Estimates for ideal, clean interfaces

Calculations on WSi2(001) with a HoTe(100) overlayer with surrogate r2SCAN+rVV10 yield an interface separation energy of 1.77 J/m2.
Calculations on Bi(0001) with a Pt(110) overlayer with surrogate r2SCAN+rVV10 yield an interface separation energy of 2.48 J/m2.
With surrogate r2SCAN+rVV10, we obtain for Bi2Se3O10(100) with a CoS2(100) overlayer (remark: this method failed a lab check: work of separation) an interface separation energy of 0.33 J/m2.
With surrogate r2SCAN+rVV10, we obtain for MgSiN2(010) with an InBO3(10-11) overlayer an interface separation energy of 1.7 J/m2.
With surrogate r2SCAN+rVV10, we obtain for CaF2(111) with a MgAu(111) overlayer (remark: this method failed a lab check: work of separation) an interface separation energy of 0.6 J/m2.
Calculations on CoPt(101) with a RuAl(110) overlayer with surrogate r2SCAN+rVV10 yield an interface separation energy of 3.84 J/m2.
With surrogate r2SCAN+rVV10, we obtain for BaMgF4(010) with a K2PtS2(011) overlayer an interface separation energy of 0.61 J/m2.
With surrogate r2SCAN+rVV10, we obtain for AlP(100) with a SmSI(0001) overlayer an interface separation energy of 0.31 J/m2.
With surrogate r2SCAN+rVV10, we obtain for Zr(0001) on O-ended PdCoO2(0001) (delafossite structure) (remark: this method has passed no lab check, and failed one on pairs that react) a work of interfacial separation per unit area of 6.07 J/m2.
Calculations on Sn(100) with a Mo2C(010) overlayer with surrogate r2SCAN+rVV10 yield an interface separation energy of 2.69 J/m2.
With surrogate r2SCAN+rVV10, we obtain for a Hf(0001)/BaO-ended BaZrO3(001) stack (remark: this method failed a lab check: a work of adhesion's change between two substrates) a work of interfacial separation per unit area of 1.23 J/m2.
With surrogate r2SCAN+rVV10, we obtain for Pm-3m CoGa(111) on P63/mmc Ti2AlN(0001) an interface separation energy of 5.12 J/m2.
Calculations on C2/m Nb2Se(001) on I4/m Nb4N5(001) with surrogate r2SCAN+rVV10 yield an interface separation energy of 1.36 J/m2.
Calculations on LaRh2(110) with a HfMo2(100) overlayer with surrogate r2SCAN+rVV10 yield an interface separation energy of 4.32 J/m2.
With surrogate r2SCAN+rVV10, we obtain for a Zn(0001)/MgWO4(−111) stack (remark: this method failed a lab check: a work of adhesion's change between two substrates) a work of interfacial separation per unit area of 0.38 J/m2.
Calculations on Mo(110) with a DyH2(110) overlayer with surrogate r2SCAN+rVV10 yield an interface separation energy of 2.46 J/m2.
Calculations on Rh(111) on MgB-ended MgB2(10−14) (aluminium diboride structure) with surrogate r2SCAN+rVV10 (remark: this method has passed no lab check, and failed one on pairs that react) yield a work of interfacial separation per unit area of 3.85 J/m2.
With surrogate r2SCAN+rVV10, we obtain for Sc2S3(001) with an Ag(100) overlayer (remark: this method failed a lab check: work of separation) an interface separation energy of 0.91 J/m2.
Calculations on TiSi2(021) (Cmcm) with a Pd3B(001) overlayer with surrogate r2SCAN+rVV10 yield an interface separation energy of 3.32 J/m2.
Calculations on PbZrO3(001) with a Cd(10-11) overlayer with surrogate r2SCAN+rVV10 (remark: this method failed a lab check: work of separation) yield an interface separation energy of 0.66 J/m2.
Calculations on Pm-3m ScRh3(100) on P63/mmc Os(10-10) with surrogate r2SCAN+rVV10 yield an interface separation energy of 5.64 J/m2.
Calculations on SiSe2(010) with a MgSiAs2(001) overlayer with surrogate r2SCAN+rVV10 yield an interface separation energy of 0.32 J/m2.
Calculations on Mo(100) with a Ta5B6(010) overlayer with surrogate r2SCAN+rVV10 yield an interface separation energy of 6.36 J/m2.
Calculations on Rh(111) with a ScNi2(111) overlayer with surrogate r2SCAN+rVV10 yield an interface separation energy of 4.76 J/m2.